Estimates from a network trained on simulations for real and hypothetical materials (not calculations).

When Tl5I4Cl in I4 is calculated with ML-r2SCAN and r2SCAN+rVV10, the ε(0) is 17.9. When dilute-limit Pd incorporation in W in Pm3̄n is calculated with ML-r2SCAN meta-GGA, the enthalpy of dissolution of the solute from its elemental form is 0.66 eV. When a Ba atom occupying an Al lattice site (Ba_Al) in YAlO₃ in P6₃cm (growth conditions most conducive to defect formation) is calculated with ML-r2SCAN with HSE06 band edges (remark: further charges may be stable), the defect formation energy E^f for a mid-gap Fermi level is 3.45 eV. When Cu₃Au(111) on top of BaF₂(111) (fluorite type) is calculated with ML-r2SCAN+rVV10 with HSE06 band edges, the Schottky barrier height for electrons is 3.69 eV. When a film of VRh on O-terminated diamond(001) is calculated with ML-r2SCAN with HSE06 band edges (remark: this method failed a lab check), the Schottky barrier height for electrons is 3.06 eV. When C2/m HgCdO2(11-1) on I41/a SrAu2O4(112) is calculated with ML-r2SCAN+rVV10 with HSE06 band edges, the VBO (HgCdO₂ − SrAu₂O₄) is 0.07 eV. When amorphous Fe77Co17B6 is calculated with ML-r2SCAN meta-GGA (remark: a learned potential made the glass), the mass density ρm is 7.74 g/cc. When the (102) surface of KTlCl4 in P212121 is calculated with ML-r2SCAN+rVV10, the VBM depth below vacuum is 7.64 eV. When the (100) surface of Zn₃Ni₁₃O₁₆ in Im3̄m is calculated with ML-r2SCAN meta-GGA, the r2SCAN Ead(NH₃) is -1.00 eV. When amorphous Si₀.₇₅Sn₀.₁₇Ca₀.₀₈O₁.₅₉N₀.₂₂ is calculated with ML-r2SCAN+rVV10 (remark: a learned potential made the glass), the mass density ρm is 3.13 g/cc. We ran ML-HSE06 hybrid DFT on Sc₅NbN₆ in P3̄m1 and found that its predicted bandgap energy is 0.00 eV. When C16H24N2NiO10S2 in P-1 is calculated with ML-r2SCAN+rVV10, the hole eff. mass is 9.6 m_0. We ran ML-r2SCAN meta-GGA on a dilute Zr solute in Ru in P63/mmc and found that its enthalpy of dissolution of the solute from its elemental form is -0.27 eV. We ran ML-r2SCAN+rVV10 on the (120) surface of ordered Ga₀.₂In₀.₈P in I4̄ and found that its VBM depth below vacuum is 5.42 eV. We ran ML-G0W0 with spin-orbit coupling on ZnH₂₈C₃₀N₅O₁₂ in P1 and found that its predicted bandgap energy is 4.26 eV. We ran ML-r2SCAN+rVV10 on a RuAl(100) [Pm3̄m]/Ta₃N₅(110) [Cmcm] junction (remark: this method failed a lab check) and found that its ideal work of separation (W_sep) is 3.62 J/m2.